A fitted model's guesses for real and hypothetical materials.

non-crystalline Zr₀.₄₂As₀.₂₆Sb₀.₃₂ by ML-r2SCAN+rVV10 (remark: a learned potential made the glass) → density 6.40 g/cm3
Al₀.₃₇₅Ga₀.₆₂₅As–In₀.₅₆₂₅Al₀.₄₃₇₅P heterointerface, coherently strained to (110)-oriented Ge by ML-HSE06+SOC (remark: this method failed a lab check) → conduction band offset of In₀.₅₆₂₅Al₀.₄₃₇₅P with respect to Al₀.₃₇₅Ga₀.₆₂₅As -0.18 eV
non-crystalline Zr₀.₅₇Ti₀.₃Bi₀.₁₃O₁.₉₄ by ML-r2SCAN with HSE06's shift (remark: a learned potential made the glass; this method failed a lab check) → estimated Tauc-plot optical bandgap 4.09 eV
Ba on AlAs(001) by ML-r2SCAN meta-GGA → interfacial energy σ -1.65 J m-2
ClH₄BaPO₄ (Pna2₁) by ML-r2SCAN meta-GGA → εs 7.3
Ni (001) coating on LaOBr (001) by ML-r2SCAN+rVV10 with HSE06 band edges → barrier height ΦBn 1.42 eV
ordered Zn₀.₂₅Cd₀.₇₅Se (P4̄3m) by ML-r2SCAN+rVV10 → κL (avg., isotopically pure, 300 K, r2SCAN-BTE) 5.2 W m⁻¹ K⁻¹
ruthenium diselenide (RuSe₂) (C2/m) by ML-HSE06 hybrid DFT → estimated Eg 0.63 eV
monolayer GeSe on Sb(0001) by ML-r2SCAN+rVV10 with HSE06 band edges (remark: this method failed a lab check) → barrier height ΦBn 1.05 eV
V3Bi4Se2S9 (P-3m1) by ML-r2SCAN+D4 → bulk elastic modulus 34.4 GPa
Y₂CaPt₃ (P4/mmm) by ML-r2SCAN meta-GGA → shear modulus of elasticity 35.1 GPa
cubic TiC (100) contact to orthorhombic SrCaSi (001) by ML-r2SCAN+rVV10 with HSE06 band edges (remark: this method failed a lab check) → barrier height ΦBn 0.62 eV